amorphous Al44Ta35La21 oxide
functional: ML-r2SCAN
remark: a learned potential made the glass
formation energy: -3.22 eV/atom

amorphous Ge21As13Sb20Se46
functional: ML-r²SCAN+D3
remark: a learned potential made the glass
formation energy: -0.09 eV/atom

As42Sb5Te45S8 glass (at.%)
functional: ML-r²SCAN+D3
remark: a learned potential made the glass
formation energy: 0.09 eV/atom

(La2O3)0.329(SiO2)0.571(Ta2O5)0.1 glass
functional: ML-r2SCAN
remark: a learned potential made the glass
formation energy: -3.34 eV/atom

(Y2O3)0.308(Al2O3)0.231(SiO2)0.462 glass
functional: ML-r2SCAN
remark: a learned potential made the glass
formation energy: -3.35 eV/atom

amorphous As30Sb9Ge29Ga21Se11
functional: ML-r²SCAN+D3
remark: a learned potential made the glass
formation energy: -0.16 eV/atom

Si0.61Ta0.22Al0.17O1.374N0.434 glass
functional: ML-r2SCAN
remark: a learned potential made the glass
formation energy: -2.41 eV/atom

As37Te63 glass (at.%)
functional: ML-r²SCAN+D3
remark: a learned potential made the glass
formation energy: 0.12 eV/atom

amorphous Ga77Ti12Al11 oxynitride with 20% N
functional: ML-r2SCAN
remark: a learned potential made the glass
formation energy: -2.10 eV/atom

Ga5Si16Se79 glass (at.%)
functional: ML-r²SCAN+D3
remark: a learned potential made the glass
formation energy: -0.22 eV/atom

Si0.68Mg0.19Y0.13O0.946N0.532 glass
functional: ML-r2SCAN
remark: a learned potential made the glass
formation energy: -2.31 eV/atom

amorphous Mg54Al25Si21 oxide
functional: ML-r2SCAN
remark: a learned potential made the glass
formation energy: -2.96 eV/atom